{"compound": "Na3OI", "space_group": "P63/mmc, No. 194", "method": "ML-r2SCAN+rVV10", "hole effective mass mp* [m_e]": 5.5}